Estimates from a network trained on simulations for possibly hypothetical materials

Within ML-HSE06, Re3ZrSe5F3 (P4/nmm, no. 129) is found to have an ε_inf of 9. CaIn4Se7 (Pmn21) was studied in ML-r2SCAN+rVV10, where its bulk modulus B equals 20 GPa. SnAg3TlRb4Ge3S12 (P-1, no. 2) was studied in ML-r2SCAN+rVV10, where its hole mass equals 2.8 m_e. Within ML-r2SCAN+rVV10 with HSE06 band edges, Bi2O2S (021) deposited on trigonal SiO2 (10-10) is found to have a valence band offset ΔE_v (positive if lower in SiO2) of 2.5 eV. V2SnCo (P-3m1, no. 164) was studied in ML-r2SCAN, where its predicted E_g equals 0.0 eV. Within ML-r2SCAN with HSE06 band edges, the NbPd3/6H-SiC (000-1) interface (remark: this method failed a lab check) is found to have an n-type Schottky barrier of 1.0 eV. The (0001) surface of GaSn6Te8 (R-3) was studied in ML-r2SCAN, where its WF equals 5.1 eV. Within ML-r2SCAN, Y6Sc2SiAu2C2(1 1 1) surface (I-42m, no. 121) is found to have a surface energy σ of 1.3 J m-2. Pb (111)/GeO2 (100) (rutile structure) was studied in ML-r2SCAN+rVV10 (remark: this method failed a lab check), where its work of separation W_sep equals 0.4 J m-2. Within ML-r2SCAN+rVV10, a-Ta0.55Zr0.45O2.275 (remark: a learned potential made the glass) is found to have a ΔE_form of -3.3 eV atom⁻¹. Within ML-r2SCAN+U and HSE06, ZnAg2SiO4 (P2/m, no. 10) is found to have a total (electronic + ionic) dielectric constant of 11. Within ML-r2SCAN+rVV10, TmMg (100) with a Cr2AlC (0001) overlayer (remark: this method failed a lab check) is found to have a work of separation W_sep of 3.3 J m-2.